Predictions of a model fitted to DFT for known or invented materials (not calculations):

formula & symmetry & functional & remark & r²SCAN bandgap excluding SOC [eV] \\
\hline
Sn$_{3}$S$_{2}$I$_{2}$ & C2/m, #12 & ML-DFT (r2SCAN) & - & 1.04 \\
HfTe4Cl6 & Cm & ML-DFT (r2SCAN) & - & 1.11 \\
ThNBr & P4/nmm, #129 & ML-DFT (r2SCAN) & - & 2.96 \\
GaH$_{2}$Cl$_{3}$ & Cmcm, #63 & ML-DFT (r2SCAN) & - & 4.52 \\
C8H18N3Se3V & P1 & ML-DFT (r2SCAN) & - & 1.73 \\
BaBe$_{2}$(BO$_{3}$)$_{2}$ & Fddd, #70 & ML-DFT (r2SCAN) & - & 6.05 \\
MgZnSiO$_{4}$ & P4$_{1}$22, #91 & ML-DFT (r2SCAN) & - & 4.34 \\
SrZn2Ti8O19 & P1 & ML-DFT (r2SCAN) & - & 3.11 \\
Rb$_{2}$TeBr$_{2}$Cl$_{4}$ & I4/m, #87 & ML-DFT (r2SCAN) & - & 2.42 \\
Cs$_{4}$Br$_{3}$I & Cmmm, #65 & ML-DFT (r2SCAN) & - & 4.74 \\
Dy15Al2GeSbO25 & C2/m & ML-DFT (r2SCAN) & 4f levels left out & 1.47 \\
SrUO$_{4}$ & Pbcm, #57 & ML-DFT (r2SCAN) & - & 2.27 \\